At the ML-r²SCAN level, ScAs<sub>3</sub>O<sub>9</sub> (No. 9) shows a shear modulus of 29.7 GPa.